Estimates, from a fitted model

Columns: ML-estimated shear modulus [gigapascals]; ML-estimated bulk modulus [GPa]
C0.1Au0.9, 24.8 148
Ti3NbSn2C2, 88 155
F-43m HgTiNi2Sb2, 46.9 106
P-6 Nd2Cu9P7S3, 47.5 97
Zr2.5Ni2Sn0.5, 51 134
tristrontium diantimonide, 19.1 34.6
Nd2BaRh2O7, 64 142
Cl4GeRb2, 7.1 13.3
TaC2, 227 321
Ta5SiB2, 170 258
Ti2AlIr, 76 168
MnGaGe2, 52 89
MnMoPd, 79 177
SnB2Mo5, 121 247
I4/mcm Zr2Tl, 49.3 96
Sr2TiGeO6, 101 171